Surrogate-model predictions

A-La2O3, nearest-neighbour configuration of Sc occupying one La site and one Ta atom in place of a host La atom by ML-estimated HSE06 => binding energy (positive if they attract) (Sc_La(-1) + Ta_La(0) → Sc_La–Ta_La(-1)) 0.34 eV
diamond cubic Si (space group Fd-3m), interstitial Co next to interstitial Cr by ML-HSE06 => pair binding energy at total charge +2 -0.09 eV
bulk 2H-WS2, Ge_W-Re_W complex by estimated HSE06 (remark: shallow levels aren't counted) => thermodynamic 0/-1 level above the valence band 0.19 eV
fluorite CaF2, Li at a site normally held by Ca as a nearest neighbour of a single H interstitial by ML-predicted HSE06 => binding energy (positive if they attract) (Li_Ca(-1) + H_i(-1) → Li_Ca–H_i(-2)) -0.3 eV